Predictions of a model fitted to DFT for real and hypothetical materials (not simulated directly):

compound, symmetry, theory, max. plasma freq. [eV]
Mg3In4Ga, C2/m, ML-r²SCAN, 7.9
Ta4InSiC2, P-6m2, ML-r²SCAN, 4.6
Sc2SnN3, C2/c, ML-r²SCAN, 3.7
trigonal Ir1 Sr2 Ti6, "P-3m1, trigonal", ML-r²SCAN, 2.3
monoclinic O1 Sn2 Zn2, "C2/m, monoclinic", ML-r²SCAN, 5.2
Ca5Sc4In3Ag5Ge2, Amm2, ML-r²SCAN, 3.1
TiSe2Te, Cmcm, ML-r2SCAN+rVV10, 4.6
orthorhombic N6 Ti4 Y1, "Cmcm, orthorhombic", ML-r²SCAN, 3.4
tetragonal Ni3 Pt4 Sn1, "I4/mmm, tetragonal", ML-r²SCAN, 4.5
orthorhombic Mg14 Sn1 Y1, "Amm2, orthorhombic", ML-r²SCAN, 4.4
orthorhombic Ba6 Pt2 Zn1, "Fmmm, orthorhombic", ML-r2SCAN+rVV10, 3.0
orthorhombic Rh1 Sc3 Si3, "Pnma, orthorhombic", ML-r²SCAN, 2.2